Properties predicted by machine learning for materials that may not exist.

Q: What does ML-r2SCAN+rVV10 give for Cd(0001) on rock salt-structured TiC(001) (remark: this method failed a lab check)?
A: The separation work is 1.2 J/m².